Estimated by a model fitted to DFT

ML-estimated HSE06 predicts that the carbon–magnesium complex (Cᵢ–Mg_{Zn}) in ZnO (zinc oxide) has an association energy for (Mg_{Zn}-Cᵢ)⁺ from Mg_{Zn}⁰ + Cᵢ⁺ (isolated defects minus complex) of 0.08 eV.

surrogate HSE06 gives the sodium–calcium complex (Na_{Zr}–Ca_{Zr}) in baddeleyite (zirconia) an association energy for (Ca_{Zr}-Na_{Zr})⁺ from Ca_{Zr}⁰ + Na_{Zr}⁺ (isolated defects minus complex) of 1.03 eV.

estimated HSE06 predicts that the selenium–silver complex (Se_{As}–Ag_{Ga}) in GaAs (gallium arsenide) has an association energy for neutral pair from neutral constituents (isolated defects minus complex) of 1.8 eV.

estimated HSE06 gives the tellurium–tin complex (Te_{O}–Sn_{Hf}) in m-hafnium oxide an association energy for (Sn_{Hf}-Te_{O})²⁺ from Sn_{Hf}⁰ + Te_{O}²⁺ (isolated defects minus complex) of 0.57 eV.

ML-predicted HSE06 gives the hydrogen–oxygen complex (Hᵢ–O_{Si}) in zinc-blende Si₀.₅Ge₀.₅ (ordered alloy structure) an association energy for (O_{Si}-Hᵢ)⁺ from O_{Si}⁰ + Hᵢ⁺ (isolated defects minus complex) of 1.77 eV.

estimated HSE06 predicts that the cobalt–nitrogen complex (Coᵢ–N_{O}) in hexagonal lanthanum oxide in P3̄m1, trigonal has an association energy for (N_{O}-Coᵢ)⁶⁺ from N_{O}⁴⁺ + Coᵢ²⁺ (isolated defects minus complex) of -0.74 eV.

surrogate HSE06 predicts that Ge on Ga's site next to W on Ga's site in β-Ga2O3 in C2/m has an association energy for neutral pair from neutral constituents (isolated defects minus complex) of -0.05 eV.

ML-predicted HSE06 predicts that the yttrium–germanium complex (Y_{In}–Ge_{Zn}) in InGaZnO₄ (IGZO) in P2/m, monoclinic (ordered alloy structure) has an association energy for neutral pair from neutral constituents (isolated defects minus complex) of 0.05 eV.

estimated HSE06 predicts that the cobalt–nitrogen complex (Coᵢ–N_{Si}) in Si (silicon) has an association energy for Fermi energy at mid-gap (isolated defects minus complex) of 1.22 eV.

ML-HSE06 predicts that the hydrogen–magnesium complex (Hᵢ–Mg_{Ga}) in GaN (gallium nitride) has an association energy for Fermi energy at the conduction band edge (isolated defects minus complex) of 0.38 eV.

ML-HSE06 gives interstitial H next to interstitial Li in θ-Al2O3 in C2/m an association energy for (Hᵢ-Liᵢ)²⁺ from Hᵢ⁺ + Liᵢ⁺ (isolated defects minus complex) of -0.41 eV.

ML-predicted HSE06 predicts that the oxygen–arsenic complex (Oᵢ–As_{C}) in cubic diamond (carbon) has an association energy for (As_{C}-Oᵢ)⁺ from As_{C}⁺ + Oᵢ⁰ (isolated defects minus complex) of -0.16 eV.